ML estimates (not simulated directly):

We ran ML-HSE06 on MgZrO3 (R3c) and found that its formation energy is -3.26 eV/atom.